Estimates only: a machine-learned model predicted what each named method would give, and no value below is a calculation or measurement. Some random noise has been added.

If ML-HSE06 is used for a single Ge3V defect in Si with Li at an interstitial site attached, the resulting capture energy (drop in energy on adding one neutral interstitial to the neutral cluster) is 1.45 eV.
For reference, the ML-r2SCAN+rVV10 interfacial work of separation for a layer of Ta(110) on a substrate of YAlO3(100) (orthorhombic perovskite structure) with 5.3e14 Cl atoms per square centimetre sandwiched between them (remark: this method failed a lab check: a work of adhesion's change between two substrates) is 0.5 J/m².
The neutral binding energy (referenced to the two isolated neutral defects, positive if pairing is favoured) that ML-HSE06 assigns to interstitial Ta and a single Bi atom replacing Si on neighbouring sites in SiGe, ordered as zinc blende (the real alloy is random) is 0.02 eV.
What does ML-r2SCAN give for the solute segregation energy (energy with the dopant at its preferred interface site less that with it in the semiconductor) of a single Mg atom replacing Si at the interface that Si(110) forms with Gd3Si5 (remark: an idealized interface)? about -3.06 eV.
